Estimates for ideal, clean interfaces

hexagonal Nb<sub>5</sub>N<sub>6</sub>(0001)/cubic ZrRu(110) interface by ML-estimated r2SCAN+rVV10 => separation work 2.85 J m-2
orthorhombic Pd<sub>7</sub>Se<sub>4</sub>(010)/tetragonal Ag<sub>4</sub>SiO<sub>4</sub>(111) interface by ML-estimated r2SCAN+rVV10 (remark: this method failed a lab check: work of separation) => separation work 1.62 J m-2
413 MAX phase AlTi<sub>4</sub>N<sub>3</sub>(0001)/trigonal CaMg<sub>2</sub>N<sub>2</sub>(0001) interface by ML-estimated r2SCAN+rVV10 (remark: this method failed a lab check: work of separation) => separation work 1.24 J m-2
Fm-3m ZrC(100) on I4/mcm Hf2Si(211) by ML-estimated r2SCAN+rVV10 => separation work 2.73 J m-2